## Cs₃La₄V₅N₂O₁₇ [Imm2], T/K = 300
ML-r²SCAN results
heat-capacity-weighted anharmonic linewidth (% of frequency): 3.29

## Na2Zn2O3 [P43212]
ML-r2SCAN + SOC results
coefficient α of the SOC-induced valence-band spin splitting: 0.0739 eV Å

## Ti3Pd12Hg [P4/mmm]
ML-r²SCAN results
DOS at the Fermi level: 0.318 per eV per atom

## Dy₃Al₆GaC₉ [R3c]
ML-r²SCAN results
best-axis ρλ: 35.1 ×10⁻¹⁶ Ω m²

## LaGaO₃(010)/Re(0001) interface
ML-r2SCAN+rVV10 results
remark: this method failed a lab check
Young's contact angle: 105 °

## TlF(001)/ZnO(11-20) interface
ML-r2SCAN+rVV10 with HSE06 band edges results
conduction band offset ΔEc (positive if lower in the substrate): 1.05 eV

## K₆(XeO₆)(O₂) [P-1]
an ML model of an independent-particle absorption spectrum (r2SCAN, shifted to G0W0's gap) results
refractive index at 589 nm: 1.68

## Y₃RuAl₃ [C2/m]
ML-r²SCAN results
solar absorptance of an opaque sample: 43.6 %

## Gd7RhI12 [R-3]
ML-r2SCAN+rVV10 results
predicted band-gap deformation potential dE_g/d ln V: 1.39 eV

## Sr₄Rh₇Sb₆ [Im-3m]
ML-r²SCAN results
reflectivity (633 nm): 54.8 %

## HfGeTe₄ [Cmc2₁]
ML-r2SCAN+rVV10 results
formation enthalpy with spin-orbit coupling: -0.53 eV/atom

## Y₃Zn₆Co₂Sn₃Pt₅ [P-3m1]
ML-r²SCAN results
Fermi-surface rms average of vF: 4.17 ×10⁵ m/s

## MgCd4Te5 [R3m], N on Te's site
ML-r2SCAN+rVV10 with HSE06 band edges results
remark: further charges may be stable
E_CBM - E(0/1-): 1.71 eV

## ScTi₆Zn₂ [C2/m]
ML-r²SCAN results
reflectivity (550 nm): 56.2 %

## FeRh₅Te₈ [F-43m]
ML-r²SCAN results
interband part of Im ε(ω) at a photon energy of 0.75 eV: 29.2

## CaPdAs [Pnma]
ML-HSE results
predicted band gap including spin-orbit coupling: 0.01 eV

## Ba₃Y₃In₂GaO₁₂ [P3]
ML-r2SCAN + SOC results
linear spin-splitting coefficient of the conduction band: 0.0585 eV Å

## ThCa₄Zn₅ [P4/mmm]
ML-r²SCAN results
interband part of Im ε(ω) at a photon energy of 2 eV: 13.1

## Cu₄SnGe₇S₁₂ [P4/mmm]
ML-r²SCAN results
Young's modulus E: 89 GPa

## KBaLaSi₂O₇ [P2₁/c], Fe_{Si} center, growth conditions giving the lowest defect formation energy
ML-r2SCAN with HSE06 band edges results
remark: further charges may be stable
defect formation energy at the valence band maximum (q = 0): 1.04 eV

## AgSnSbO₅ [C2/c], Vac_{O} center
ML-HSE results
remark: further charges may be stable
E_CBM - E(0/1-): 0.01 eV

## Hf2PdZn2 [P4/mbm]
ML-r²SCAN results
abs. cross section per particle volume (small sphere in water, 700–1350 nm): 5.66 μm²/μm³

## F4AuAl3 [P4/mmm]
ML-r²SCAN results
ΘD: 367 K

## Zn₃Sb₂P₄ [R-3m]
ML-r2SCAN+rVV10 results
interband part of Im ε(ω) at a photon energy of 1 eV: 9.1